Estimates, from a fitted model

# ML-estimated thermal conductivity κ [W/m·K]; ML-estimated melting point [K]; ML-estimated highest phonon frequency [cm⁻¹]
Al$_3$In$_2$Rb$_2$Se$_{16}$Ta$_3$ = 0.62 1200 398
TiPO3 = 5.7 1200 1003
Pt$_{0.96}$Co$_{0.04}$Se$_2$ = 3.88 1200 233
Cd$_{0.95}$Sr$_{0.05}$Te = 2.19 1300 157
Li<sub>3</sub>Sm<sub>3</sub>Ti<sub>6</sub>PtO<sub>20</sub> = 1.48 1700 835
Eu$_3$S$_4$Se$_9$Ti$_5$ = 0.88 1300 357
Cd0.8Mn0.2S = 3.92 1500 312
AsK$_3$Li$_3$S$_7$Tl$_3$ = 0.53 800 437
HfMgN2 = 11.4 2800 613
Bi$_{1.89}$In$_{0.11}$Se$_3$ = 0.73 990 180
Pb$_{0.92}$Sr$_{0.08}$Se = 1.19 1300 58.5
Ge$_2$Mn = 10.6 1000 258
BaP$_4$Si$_3$ = 3.88 1500 542
Mn$_5$Si$_{0.51}$P$_{0.49}$B$_2$ = 9.1 1700 653
CO$_4$Zr = 9.2 1700 1453
BaGa$_2$Se$_6$Si = 0.65 1200 447